compound	method	remark	Young modulus [GPa]
glassy (SiO₂)₀.₇₇₇(ZrO₂)₀.₁₈₇(Al₂O₃)₀.₀₃₆	ML-r2SCAN+rVV10	a learned potential made the glass	69
glassy (SiO₂)₀.₄₈₉(SrO)₀.₃₂₆(Al₂O₃)₀.₀₈₇(CaO)₀.₀₉₈	ML-r2SCAN+rVV10	a learned potential made the glass	69
glassy (In₂O₃)₀.₄₂₉(SiO₂)₀.₃₄₃(ZnO)₀.₂₂₉	ML-r2SCAN+rVV10	a learned potential made the glass	95
amorphous Al73Ta16W11 oxide	ML-r2SCAN+rVV10	a learned potential made the glass	121
glassy (TiO₂)₀.₇₈₈(Al₂O₃)₀.₀₈₅(Bi₂O₃)₀.₀₇₃(Ta₂O₅)₀.₀₅₅	ML-r2SCAN+rVV10	a learned potential made the glass	112
glassy Ca₄₃As₂₀Sb₃₇ (at.%)	ML-r2SCAN+rVV10	a learned potential made the glass	37.3
glassy Si₀.₇₃K₀.₁₄Sr₀.₁₃O₀.₇₃N₀.₆₂	ML-r2SCAN+rVV10	a learned potential made the glass	95
glassy Ge₄₇Sb₁₂S₄₁ (at.%)	ML-r2SCAN+rVV10	a learned potential made the glass	39.3
glassy As₁₄S₈₆ (at.%)	ML-r2SCAN+rVV10	a learned potential made the glass	10.6
glassy Ni₁₁C₄₁H₄₈ (at.%, 2.559 g/cm3)	ML-r2SCAN+rVV10	a learned potential made the glass	319
melt-quenched amorphous Cu₆₂Ta₈Si₃₀ (at.%)	ML-r2SCAN	a learned potential made the glass; the modulus is about 15% above a fully relaxed glass's	118
glassy Si₀.₆₂Ca₀.₂₇Al₀.₁₁O₀.₈₆N₀.₅₅	ML-r2SCAN+rVV10	a learned potential made the glass	117
glassy Ge₄₂As₁₆Te₂₇Se₁₅ (at.%)	ML-r2SCAN+rVV10	a learned potential made the glass	30.1
amorphous Si66Zr17La11B6 oxide	ML-r2SCAN+rVV10	a learned potential made the glass	67
glassy (Nb₂O₅)₀.₄₈(P₂O₅)₀.₃₈(Al₂O₃)₀.₁₄	ML-r2SCAN+rVV10	a learned potential made the glass	60
glassy HfO₂-ZrO₂ (molar ratio 97:3)	ML-r2SCAN+rVV10	a learned potential made the glass	152
glassy W₃₂Te₃₂Se₂₁S₁₅ (at.%)	ML-r2SCAN+rVV10	a learned potential made the glass	40.7
glassy B₀.₇Si₀.₃O₁.₃₉N₀.₁₇	ML-r2SCAN+rVV10	a learned potential made the glass	42.5
glassy (SiO₂)₀.₆₇₁(Al₂O₃)₀.₀₉₄(B₂O₃)₀.₀₈₂(TiO₂)₀.₁₅₃	ML-r2SCAN+rVV10	a learned potential made the glass	63
glassy P₂O₅–Ga₂O₃–SnO₂ (74.3 mol% P₂O₅, 16.2 mol% Ga₂O₃, 9.5 mol% SnO₂)	ML-r2SCAN+rVV10	a learned potential made the glass	55
glassy As₃₃Sb₄₂Te₂₅ (at.%)	ML-r2SCAN+rVV10	a learned potential made the glass	27.9
glassy TiO₂–Y₂O₃–MgO (84.6 mol% TiO₂, 9.9 mol% Y₂O₃, 5.5 mol% MgO)	ML-r2SCAN+rVV10	a learned potential made the glass	124
glassy (Al₂O₃)₀.₅₀₄(ZrO₂)₀.₃₂(La₂O₃)₀.₀₉₆(TiO₂)₀.₀₈	ML-r2SCAN+rVV10	a learned potential made the glass	130
amorphous Sn49Ge26W21Al4 oxide	ML-r2SCAN+rVV10	a learned potential made the glass	79